Estimated by a model fitted to DFT

hexagonal La2O3, Hf_La substitution paired with a Li_i interstitial | ML-HSE06 (remark: shallow levels aren't counted) | thermodynamic -1/-2 level above the valence band: 5.21 eV
alpha-quartz SiO2 (P3221), Cu_i interstitial beside iodine on the oxygen site | ML-estimated HSE06 (remark: shallow levels aren't counted) | E(0/-1) − E_VBM: 7.57 eV
wurtzite ZnO (P63mc), one N atom in an interstitial position in the first coordination shell of one S atom in place of a host O atom | ML-HSE06 (remark: shallow levels aren't counted) | ε(0/-1) referenced to the valence band edge: 1.81 eV
4H-SiC, nearest-neighbour pair of Sc at a site normally held by Si and a single Cr interstitial | surrogate HSE06 (remark: shallow levels aren't counted) | location of ε(+1/0) above the valence band edge: 1.58 eV
alpha-Al2O3, complex of substitutional N on the O site and Li occupying one Al site at nearest-neighbour separation | ML-predicted HSE06 (remark: shallow levels aren't counted) | E(-1/-2) − E_VBM: 2.58 eV
wurtzite BeO, Zr atom occupying a Be site paired with a Be_i interstitial | surrogate HSE06 (remark: shallow levels aren't counted) | location of ε(+1/0) above the valence band edge: 6.25 eV
wurtzite GaN (P63mc), interstitial beryllium beside sulfur on the nitrogen site | ML-estimated HSE06 (remark: shallow levels aren't counted) | E(+3/+1) − E_VBM: 2.82 eV
zircon-type HfSiO4, C substituting for Si paired with N substituting for O | surrogate HSE06 (remark: shallow levels aren't counted) | transition level above valence band (+2/+1): 1.78 eV
germanium, first-neighbour pair formed by substitutional Ba on the Ge site and the Sn-on-Ge substitution | ML-HSE06 (remark: shallow levels aren't counted) | energy of the +1/0 transition above the valence band top: 0.17 eV
cubic Sc2O3, extra, interstitial C atom beside a F_O substitution | estimated HSE06 (remark: shallow levels aren't counted) | -2/-3 charge-state transition energy above the VBM: 5.37 eV
InGaZnO4 (P2/m), F_O-Co_i pair, an ordered alloy | ML-estimated HSE06 (remark: shallow levels aren't counted) | position of the +3/+2 level above the VBM: 1.45 eV
tetragonal SrTiO3, interstitial F in the first coordination shell of one Ge atom in place of a host Ti atom | surrogate HSE06 (remark: shallow levels aren't counted) | +1/0 charge-state transition energy above the VBM: 0.52 eV
zircon (ZrSiO4), In at a site normally held by Zr adjacent to one Cr atom in an interstitial position | ML-predicted HSE06 (remark: shallow levels aren't counted) | position of the +1/0 level above the VBM: 3.58 eV
diamond cubic Si, Co_i-Mn_i pair | surrogate HSE06 (remark: shallow levels aren't counted) | +1/0 ionization level above the VBM: 0.81 eV
Hf0.5Zr0.5O2 in hafnia's polar orthorhombic form, with Hf and Zr in alternate (001) planes, Mn substituting for Hf beside Li substituting for Hf | estimated HSE06 (remark: shallow levels aren't counted) | position of the -5/-6 level above the VBM: 5.27 eV
rutile TiO2 (P42/mnm), single Ga atom replacing O and P substituting for Ti on neighbouring sites | ML-estimated HSE06 (remark: shallow levels aren't counted) | +6/+4 level, VBM-referenced: 1.6 eV